Estimated by a model fitted to DFT

We ran ML-predicted r2SCAN+rVV10 on a HgF2 (110)/rhombohedral MoS2 (0001) stack and found that its separation work is 0.36 J/m².